Estimated by a model fitted to DFT

When the Ga_O-Ti_Al pair in α-Al2O3 in R-3c is calculated with ML-HSE06 (remark: shallow levels aren't counted), the transition level above valence band (+6/+4) is 1.17 eV.
When Ga on Ge's site next to In on Ge's site in rutile GeO2 is calculated with surrogate HSE06 (remark: shallow levels aren't counted), the -1/-2 thermodynamic level (from VBM) is 0.93 eV.
When the 1NN complex of substitutional Zn on the W site with Be on the W sublattice in bulk 2H-WS2 is calculated with ML-HSE06 (remark: shallow levels aren't counted), the transition level above valence band (-2/-3) is 1.14 eV.
We ran ML-predicted HSE06 on a nearest-neighbor pair of a Cl_i interstitial and W on the Ga site in zinc-blende GaP in F-43m (remark: shallow levels aren't counted) and found that its thermodynamic +1/0 level above the valence band is 0.98 eV.
We ran estimated HSE06 on Si at an Al site next to Zn substituting for Al in wurtzite AlN (remark: shallow levels aren't counted) and found that its ε(+1/0) − E_V is 0.41 eV.
When the As_O-Re_Sc pair in bixbyite Sc2O3 is calculated with estimated HSE06 (remark: shallow levels aren't counted), the ε(+7/+5) referenced to the valence band edge is 0.91 eV.
When scandium on the titanium site beside an Ag_Ti substitution in tetragonal SrTiO3 in I4/mcm is calculated with surrogate HSE06 (remark: shallow levels aren't counted), the ε(+1/0) above the valence band maximum is 0.39 eV.
We ran ML-predicted HSE06 on the nearest-neighbour pair of Mn at a site normally held by Ga and the I-on-N substitution in wurtzite GaN in P63mc (remark: shallow levels aren't counted) and found that its energy of the +2/+1 transition above the valence band top is 0.87 eV.
We ran ML-estimated HSE06 on a nearest-neighbor pair of an extra, interstitial N atom and Cu at a Zr site in HfZrO4 in Pc (an ordered alloy) (remark: shallow levels aren't counted) and found that its transition level above valence band (+3/+2) is 0.76 eV.
When the 1NN complex of a single Cu atom replacing Hf with C on the O sublattice in monoclinic HfO2 is calculated with ML-predicted HSE06 (remark: shallow levels aren't counted), the transition level above valence band (+5/+4) is 1.16 eV.
When substitutional Na on the Si site with the N_O substitutional defect as its nearest neighbour in zircon, ZrSiO4 is calculated with ML-estimated HSE06 (remark: shallow levels aren't counted), the E(+4/+1) − E_VBM is 1.59 eV.
We ran ML-estimated HSE06 on interstitial K as a nearest neighbour of Re at a site normally held by C in 4H-SiC (remark: shallow levels aren't counted) and found that its (+1/0) level measured from the valence band maximum is 2.46 eV.
We ran surrogate HSE06 on Si at a site normally held by O paired with Ge substituting for In at nearest-neighbour distance in bixbyite In2O3 (remark: shallow levels aren't counted) and found that its transition level above valence band (+7/+5) is 0.84 eV.
When C replacing a N atom next to Cd in place of one Si atom in beta-Si3N4 is calculated with ML-HSE06 (remark: shallow levels aren't counted), the ε(-2/-3) above the valence band maximum is 3.9 eV.
We ran surrogate HSE06 on Ga on Zr's site next to interstitial Cr in monoclinic ZrO2 in P21/c (remark: shallow levels aren't counted) and found that its ε(+3/+2) referenced to the valence band edge is 0.28 eV.
When O substituting for Ge beside As replacing a Si atom in SiGe, ordered as zinc blende (the real alloy is random) is calculated with estimated HSE06 (remark: shallow levels aren't counted), the (0/-1) level measured from the valence band maximum is 0.78 eV.